Machine-learning estimates for real and hypothetical materials

Calculations on the (11-22) surface of Ti4Sn2CN in P-3m1 with ML-r²SCAN yield a work function of 3.77 eV.

Calculations on a-CoHfB (atomic ratio Co:Hf:B = 78:7:15) with ML-r²SCAN (remark: a learned potential made the glass) yield a formation energy per atom (E_form) of -0.01 eV per atom.

Calculations on a (031)-oriented Ta2Fe3Se8 surface in Pbam with ML-r²SCAN yield a work function of 5.18 eV.

Calculations on the amorphous CaO–4H-SiC interface with ML-r2SCAN with hybrid band edges (remark: a learned potential made the glass; this method failed a lab check) yield an electron barrier height of -0.60 eV.

With ML-r2SCAN+rVV10, we obtain for amorphous Si69Hf18Ti13 oxide (remark: a learned potential made the glass) a formation energy per atom (E_form) of -3.13 eV per atom.

With ML-r²SCAN, we obtain for MgZn5Te4S2 in C2/m (at 300 K) a monoisotopic lattice thermal conductivity of 5.6 W/m·K.

Calculations on amorphous Ge22Te61Se17 with ML-r2SCAN+rVV10 (remark: a learned potential made the glass) yield a formation energy per atom (E_form) of 0.01 eV per atom.

Calculations on a Mg_{Nd} center in NdPrO3 in Pnma with ML-r2SCAN with HSE06 band edges (remark: further charges may be stable; 4f levels left out) yield a trap level Et − Ev (0/-) of 0.80 eV.

With ML-r2SCAN+rVV10 with HSE06 band edges, we obtain for In(101) bonded to Ca-terminated CaTiO3(010) a Schottky barrier Φn of 0.70 eV.

With ML-r2SCAN+rVV10, we obtain for Ge15H12BrIO2S in P-1 a CBM effective mass of 0.95 mₑ.

With ML-HSE06 on a learned potential's paths, we obtain for P migration by the vacancy mechanism in CsTa(PO4)2 in P-3 (charge: 2, path: the easiest) a migration energy ΔEm of 2.00 eV.

Calculations on HfFeLiS4 in P4122 with ML-HSE yield a predicted VBM–CBM gap of 1.55 eV.

Calculations on a (110)-oriented BaCdS2 surface in Pmc21 (from the bulk band edges) with ML-HSE yield a valence band maximum below the vacuum level of 5.32 eV.

With ML-r2SCAN+rVV10, we obtain for melt-quenched amorphous Zr–Si–Ti–Hf–O (16 at.% Zr, 10 at.% Si, 4 at.% Ti, 3.3 at.% Hf and 66.7 at.% O) (remark: a learned potential made the glass) a Young modulus of 108 GPa.

Calculations on Mg3TiSe5 in P21/m with ML-HSE yield a predicted VBM–CBM gap of 0.84 eV.

Calculations on rubidium fluoroborate in Pnma with ML-HSE yield an electronic part of the relative permittivity (εel) of 1.86.

With ML-r2SCAN+rVV10, we obtain for tetragonal PrOBr(001) on monoclinic Pt6Si5(001) (remark: this method failed a lab check) a work of separation (WoS) of 0.44 J/m².

With ML-r²SCAN, we obtain for a (310)-oriented InGd3Si surface in Cmmm a work function of 3.43 eV.

With ML-r2SCAN+rVV10, we obtain for HgAgTl2I4 in I-42m a valence-band hole effective mass of 0.84 mₑ.

With ML-r²SCAN, we obtain for GaSiSe in R-3m (temperature: 300 K) a monoisotopic lattice thermal conductivity of 25.6 W/m·K.

With ML-DD-RSH-CAM, we obtain for a C_{Bi} center in BiMgSr2Sb in Cmc21 (remark: further charges may be stable) a trap level Et − Ev (0/-) of 0.54 eV.

Calculations on a (110)-oriented Fe2Ba3O6 surface in Pma2 with ML-RPBE yield a RPBE adsorption energy of HCOO of -1.37 eV.

With ML-r²SCAN, we obtain for AuNiCu10Mg3Ce in P4/mmm a shear modulus of 40.9 GPa.

Calculations on Re3Ta on top of amorphous ZrO2 with ML-r²SCAN (remark: a learned potential made the glass) yield an unrelaxed work of separation of 3.35 J/m².

Calculations on melt-quenched amorphous Al–Zr–La–O–N (14.7 at.% Al, 14.7 at.% Zr, 12.6 at.% La, 33.7 at.% O and 24.4 at.% N) with ML-r²SCAN (remark: a learned potential made the glass) yield a low-frequency dielectric constant of 21.5.

With ML-r2SCAN+rVV10, we obtain for AcB2P3O12 in I4cm a predicted VBM–CBM gap of 6.64 eV.

With ML-r2SCAN+rVV10, we obtain for cubic PtSn2(111) on cubic Na2Te(110) (remark: this method failed a lab check) a work of separation (WoS) of 0.50 J/m².

Calculations on a (100)-oriented InMnCo2 surface in Fm-3m with ML-r²SCAN yield a surface energy γ of 1.64 J/m².

Calculations on C20H18N4O12S2 in Pm with ML-r2SCAN+rVV10 yield a valence-band hole effective mass of 7.9 mₑ.

With ML-r²SCAN, we obtain for Na2MgS2O8 in R-3m a valence-band hole effective mass of 3.8 mₑ.

Calculations on cubic AlP(110) contacted by cubic PrMg(100) with ML-r2SCAN+rVV10 with HSE06 band edges (remark: this method failed a lab check; 4f levels left out) yield a Schottky barrier Φn of 0.59 eV.

Calculations on Sn2VTi8Sc7O32 in C2/c with ML-r²SCAN yield a shear modulus of 82 GPa.